Compound & Functional & Remark & Electron barrier [eV] \\
\hline
α-BiNbO$_{4}$(010) covered by hexagonal LaGa$_{2}$(10$\bar{1}$1) & ML-r²SCAN+rVV10 with HSE06 band edges & this method failed a lab check & 0.8 \\
P63/mmc Zr3Al3C5(0001) on P63/mmc AgCoO2(10-10) & ML-r²SCAN+rVV10 with HSE06 band edges & this method failed a lab check & 1.2 \\
orthorhombic MoO$_{3}$(100) covered by face-centered cubic Ag(100) & ML-r²SCAN+rVV10 with HSE06 band edges & this method failed a lab check & 0.3 \\
cubic PbTiO$_{3}$(100) covered by hexagonal TaS$_{2}$(0001) & ML-r²SCAN+rVV10 with HSE06 band edges & this method failed a lab check & 2.3 \\
P4/mbm YB4(100) on Ia-3 Sc2O3(100) & ML-r²SCAN+rVV10 with HSE06 band edges & this method failed a lab check & 1.3 \\
monoclinic HgCdO$_{2}$(100) covered by hexagonal Ta$_{2}$GaC(0001) & ML-r²SCAN+rVV10 with HSE06 band edges & this method failed a lab check & 0.2 \\
tetragonal CuGaTe$_{2}$(110) covered by cubic Pd$_{3}$Sn(110) & ML-r²SCAN+rVV10 with HSE06 band edges & this method failed a lab check & 0.8 \\
orthorhombic BaB$_{2}$Se$_{6}$(001) covered by L10 NbIr(100) & ML-r²SCAN+rVV10 with HSE06 band edges & this method failed a lab check & 1.3 \\
orthorhombic AlGaN$_{2}$(010) [wurtzite (10-10)] covered by orthorhombic Mo$_{2}$C(101) & ML-r²SCAN+rVV10 with HSE06 band edges & this method failed a lab check & 1.9 \\
orthorhombic Na$_{2}$PtO$_{2}$(011) covered by hexagonal LaGa$_{2}$(0001) & ML-r²SCAN+rVV10 with HSE06 band edges & this method failed a lab check & 1.0 \\
orthorhombic BaZnOS(010) covered by monoclinic MoO$_{2}$(10$\bar{1}$) & ML-r²SCAN+rVV10 with HSE06 band edges & this method failed a lab check & 1.7 \\
stannite Cu$_{2}$CdSnTe$_{4}$(001) covered by α-Pt$_{2}$Si(100) & ML-r²SCAN+rVV10 with HSE06 band edges & this method failed a lab check & 0.2 \\
trigonal HfS$_{2}$(0001) covered by tetragonal TiAl$_{3}$(001) & ML-r²SCAN+rVV10 with HSE06 band edges & this method failed a lab check & 0.2 \\
tetragonal AgAuF$_{4}$(100) covered by cubic MgAu(110) & ML-r²SCAN+rVV10 with HSE06 band edges & this method failed a lab check & 0.9 \\
tetragonal AgAuF$_{4}$(100) covered by cubic LaPt$_{2}$(100) & ML-r²SCAN+rVV10 with HSE06 band edges & this method failed a lab check & 0.9 \\
Pm-3m NbIr3(100) on P-4m2 CdZnTe2(100) [zincblende (110)] & ML-r²SCAN+rVV10 with HSE06 band edges & this method failed a lab check & 0.5 \\
trigonal Te(10$\bar{1}$0) covered by WC-type MoP(10$\bar{1}$1) & ML-r²SCAN+rVV10 with HSE06 band edges & this method failed a lab check & 0.3 \\
orthorhombic OsAs$_{2}$(101) covered by cubic TiW(100) [bcc (100)] & ML-r²SCAN+rVV10 with HSE06 band edges & this method failed a lab check & 0.6 \\
rhombohedral KPrO$_{2}$(0001) covered by hexagonal Zn(0001) & ML-r²SCAN+rVV10 with HSE06 band edges & this method failed a lab check; 4f levels left out & 4.4 \\
hexagonal LaBr$_{3}$(10$\bar{1}$0) covered by C15 PrMg$_{2}$(111) & ML-r²SCAN+rVV10 with HSE06 band edges & this method failed a lab check; 4f levels left out & 0.7 \\
tetragonal GeO$_{2}$(100) covered by cubic YB$_{6}$(110) & ML-r²SCAN+rVV10 with HSE06 band edges & this method failed a lab check & -0.1 \\
Fm-3m Ir(110) on Fm-3m PbTe(100) & ML-r²SCAN+rVV10 with HSE06 band edges & this method failed a lab check & -0.1 \\
TiO$_{2}$(100) [P4$_{2}$/mnm] covered by WC-type MoP(10$\bar{1}$0) & ML-r²SCAN+rVV10 with HSE06 band edges & this method failed a lab check & 0.5 \\
rhombohedral KSmS$_{2}$(0001) covered by tetragonal W$_{5}$Si$_{3}$(110) & ML-r²SCAN+rVV10 with HSE06 band edges & this method failed a lab check; 4f levels left out & 2.4 \\